Values estimated by a neural network for real and hypothetical materials (not calculations)

## Na(100) on a MgTa2O6(100) substrate
ML-r2SCAN+rVV10 with HSE06 band edges results
remark: this method failed a lab check
Schottky barrier to the valence band: 4.22 eV

## ZnSb2O3Br2 [No. 62]
ML-r2SCAN+rVV10 results
estimated derivative of the band gap with respect to ln V: 0.70 eV

## AuAlMnTh [No. 63]
ML-DFT (r2SCAN) results
absolute spin polarisation at the Fermi level: 0.4 %

## AlAcO2S [No. 99]
ML-DFT (r2SCAN) results
estimated SOC-corrected band gap: 3.32 eV